At the ML-DFT (r2SCAN) level, magnesium orthotitanate (Mg₂TiO₄) [Pnma] (remark: without LO-TO splitting) shows a highest zone-center phonon frequency of 842 cm⁻¹.
According to ML-DFT (r2SCAN), H26C33S4O14 [Pc] (remark: without LO-TO splitting) has a highest zone-center phonon frequency of 3435 cm⁻¹.
According to ML-HSEsol, Nd₃O₈Tl [P3̄] (remark: without LO-TO splitting) has a highest zone-center phonon frequency of 835 cm⁻¹.
According to ML-DFT (r2SCAN), AlCaN₃Ti [P2₁] (remark: without LO-TO splitting) has a highest zone-center phonon frequency of 836 cm⁻¹.
At the ML-r²SCAN+U level, Rb2LiPu3F14 [Cm] (remark: without LO-TO splitting) shows a highest zone-center phonon frequency of 531 cm⁻¹.
At the ML-DFT (r2SCAN) level, Cu₂K₂O₆Te [P1] (remark: without LO-TO splitting) shows a highest zone-center phonon frequency of 676 cm⁻¹.
According to ML-DFT (r2SCAN), MnS₄Zn₃ [Pmn2₁] (remark: without LO-TO splitting) has a highest zone-center phonon frequency of 335 cm⁻¹.
At the ML-r²SCAN+rVV10 level, BiCrSe₃ [R3̄] (remark: without LO-TO splitting) shows a highest zone-center phonon frequency of 252 cm⁻¹.
At the ML-DFT (r2SCAN) level, Cr₂OSe [P2₁/m] (remark: without LO-TO splitting) shows a highest zone-center phonon frequency of 519 cm⁻¹.
At the ML-DFT (r2SCAN) level, P₂Te₃ [R3̄m] (remark: without LO-TO splitting) shows a highest zone-center phonon frequency of 274 cm⁻¹.
At the ML-DFT (r2SCAN) level, Ca₂IrZn [R3m] (remark: without LO-TO splitting) shows a highest zone-center phonon frequency of 232 cm⁻¹.
According to ML-DFT (r2SCAN), Hf₂Mn [I4/mcm] (remark: without LO-TO splitting) has a highest zone-center phonon frequency of 225 cm⁻¹.
According to ML-DFT (r2SCAN), CrMo₆Y₂₀ [P1̄] (remark: without LO-TO splitting) has a highest zone-center phonon frequency of 217 cm⁻¹.
According to ML-DFT (r2SCAN), Al₃Au₂ErThZn [R3m] (remark: without LO-TO splitting) has a highest zone-center phonon frequency of 309 cm⁻¹.
At the ML-DFT (r2SCAN) level, Sr6ScAl(BO3)6 [R-3] (remark: without LO-TO splitting) shows a highest zone-center phonon frequency of 1339 cm⁻¹.
At the ML-DFT (r2SCAN) level, potassium sodalite (Al₃ClK₄O₁₂Si₃) (remark: without LO-TO splitting) shows a highest zone-center phonon frequency of 1095 cm⁻¹.
According to ML-r²SCAN+U, Sr2GeWO6 [P21/c] (remark: without LO-TO splitting) has a highest zone-center phonon frequency of 795 cm⁻¹.
At the ML-DFT (r2SCAN) level, Ba3Al2MoO9 [Immm] (remark: without LO-TO splitting) shows a highest zone-center phonon frequency of 790 cm⁻¹.
According to ML-r²SCAN+U, ZnInMoO4 [Imma] (remark: without LO-TO splitting) has a highest zone-center phonon frequency of 625 cm⁻¹.
According to ML-r²SCAN+U, IrMnMoO₉Sr [P2₁] (remark: without LO-TO splitting) has a highest zone-center phonon frequency of 838 cm⁻¹.
At the ML-DFT (r2SCAN) level, K₃O₈P₂Tm [I4̄] (remark: without LO-TO splitting) shows a highest zone-center phonon frequency of 1081 cm⁻¹.
According to ML-r²SCAN+rVV10, BaMg4Ge3Te6Se2 [C2/m] (remark: without LO-TO splitting) has a highest zone-center phonon frequency of 265 cm⁻¹.
At the ML-DFT (r2SCAN) level, Fe₄Ga₈La [I4/mmm] (remark: without LO-TO splitting) shows a highest zone-center phonon frequency of 254 cm⁻¹.
According to ML-r²SCAN+U, GdLaO₁₂Pd₂V₂ [P4₂/nnm] (remark: without LO-TO splitting) has a highest zone-center phonon frequency of 821 cm⁻¹.
At the ML-r²SCAN+U level, CdTcO4·H2O [C2/c] (remark: without LO-TO splitting) shows a highest zone-center phonon frequency of 3401 cm⁻¹.
At the ML-r²SCAN+rVV10 level, Al₂Li₅PaS₈ [C2/m] (remark: without LO-TO splitting) shows a highest zone-center phonon frequency of 455 cm⁻¹.
According to ML-PBEsol+U, As₄Mg₅Ni₃O₁₈ [C2] (remark: without LO-TO splitting) has a highest zone-center phonon frequency of 818 cm⁻¹.
At the ML-DFT (r2SCAN) level, sodium ditungstate (Na₂W₂O₇) [I4̄m2] (remark: without LO-TO splitting) shows a highest zone-center phonon frequency of 970 cm⁻¹.
At the ML-r²SCAN+U level, InLiMo₃O₈ [P3m1] (remark: without LO-TO splitting) shows a highest zone-center phonon frequency of 825 cm⁻¹.
At the ML-r²SCAN+rVV10 level, Co₃NiS₄ [Cm] (remark: without LO-TO splitting) shows a highest zone-center phonon frequency of 371 cm⁻¹.
At the ML-DFT (r2SCAN) level, GeNaY [P6₃/mmc] (remark: without LO-TO splitting) shows a highest zone-center phonon frequency of 219 cm⁻¹.
At the ML-DFT (r2SCAN) level, ClNdO₅Rb₂Ti [P2₁2₁2] (remark: without LO-TO splitting) shows a highest zone-center phonon frequency of 936 cm⁻¹.